Predictions of a model fitted to DFT for materials that may not exist (not first-principles results):

| compound | theory | remark | density [g/cm³] |
|---|---|---|---|
| Se47Te22Sb17As14 glass | ML-r2SCAN+rVV10 | a learned potential made the glass | 5.11 |
| Ga2O3-SiO2-La2O3-Nb2O5 glass (molar ratio 39.7:41.3:10.3:8.7) | ML-r2SCAN+rVV10 | a learned potential made the glass | 4.44 |
| MgO-Al2O3 glass (molar ratio 71:29) | ML-r2SCAN+rVV10 | a learned potential made the glass | 3.01 |
| amorphous Zr47Ti45Ta8 oxide | ML-r2SCAN+rVV10 | a learned potential made the glass | 5.10 |
| amorphous Si65Hf22Ca13 oxide | ML-r2SCAN+rVV10 | a learned potential made the glass | 3.80 |
| amorphous Sn70W18Zn12 oxide | ML-r2SCAN+rVV10 | a learned potential made the glass | 6.53 |
| amorphous Si78Al22 oxynitride with 12% N | ML-r2SCAN+rVV10 | a learned potential made the glass | 2.45 |
| amorphous Sn65Al15Zr10La10 oxynitride with 12% N | ML-r2SCAN+rVV10 | a learned potential made the glass | 6.07 |
| HfO2-Ta2O5-SiO2-SnO2 glass (molar ratio 54:22.7:13.5:9.8) | ML-r2SCAN+rVV10 | a learned potential made the glass | 7.71 |
| Sb71Al16Si13 glass | ML-r2SCAN+rVV10 | a learned potential made the glass | 5.32 |
| Si0.48Al0.43B0.09O1.47N0.18 glass | ML-r2SCAN+rVV10 | a learned potential made the glass | 2.60 |
| amorphous Si46B29Al16Zn9 oxide | ML-r2SCAN+rVV10 | a learned potential made the glass | 2.39 |
| amorphous B80Al20 oxynitride with 14% N | ML-r2SCAN+rVV10 | a learned potential made the glass | 2.09 |
| HfO2-doped SiO2 glass (17 mol% HfO2) | ML-r2SCAN+rVV10 | a learned potential made the glass | 3.19 |
| Se56Te23Ge21 glass | ML-r2SCAN+rVV10 | a learned potential made the glass | 4.57 |
| PbO-Bi2O3-Nb2O5-WO3 glass (molar ratio 53.1:25.2:10.9:10.9) | ML-r2SCAN+rVV10 | a learned potential made the glass | 7.66 |